Surrogate-model predictions

α-quartz silica (P3221), F(i)-Na(i) pair by ML-predicted HSE (remark: shallow levels aren't counted) => (−2/0) level relative to the valence band maximum 7.52 eV
C-type yttria, F(i)-Mn(i) pair by ML-estimated HSE => pairing energy for neutral defects (energy released on pairing) 2.93 eV
baddeleyite-type hafnia, Li(i)-Na(i) pair by estimated HSE (remark: shallow levels aren't counted) => (0/+2) level relative to the valence band maximum 5.06 eV
4H-silicon carbide (P63mc), Ga(Si)-Pd(C) pair by ML-HSE (remark: shallow levels aren't counted) => (0/+1) level's depth below the conduction band minimum 2.07 eV
silicon-I, Be(Si)-Sb(Si) pair by ML-HSE => pairing energy for Fermi level at the conduction band minimum (energy released on pairing) 1.14 eV
zincblende zinc selenide (F-43m), interstitial Ge diffusion, net charge +4 by estimated HSE => migration barrier 1.71 eV
bixbyite In2O3 (Ia-3), Ti on In's site next to interstitial In by ML-HSE (remark: shallow levels aren't counted) => (+2/+4) level relative to the valence band maximum 2.07 eV
c-boron nitride, B(i)-Fe(i) pair by surrogate HSE => pairing energy for (B(i)–Fe(i))⁰ from B(i)⁰ + Fe(i)⁰ (energy released on pairing) 2.61 eV
hexagonal lanthana, Ga(La)-Cr(i) pair by ML-HSE => pairing energy for neutral defects (energy released on pairing) 0.9 eV
α-aluminum oxide, Be(Al)-Ca(Al) pair by ML-HSE => pairing energy for (Be(Al)–Ca(Al))⁺² from Be(Al)⁺¹ + Ca(Al)⁺¹ (energy released on pairing) 0.88 eV
beta-silicon nitride (P63/m), Ti(Si)-Zr(Si) pair by surrogate HSE => pairing energy for neutral defects (energy released on pairing) 0.09 eV
hafnon (hafnium silicate), Ta(Hf)-Ni(i) pair by estimated HSE => pairing energy for (Ta(Hf)–Ni(i))⁺² from Ta(Hf)⁺¹ + Ni(i)⁺¹ (energy released on pairing) -0.27 eV